Approximate values from a learned model for real and hypothetical materials:

Task: estimate the ML-r²SCAN result for AgIn5Hf2(BO3)8 (No. 2) (temperature: 300).
Answer: mean κ_lat at room temperature with no phonon–isotope scattering (r2SCAN phonon BTE) 3.3 W m⁻¹ K⁻¹

Task: estimate the ML-r²SCAN result for AlTa3(PO4)6 (R3).
Answer: mean κ_lat at room temperature with no phonon–isotope scattering (r2SCAN phonon BTE) 1.31 W m⁻¹ K⁻¹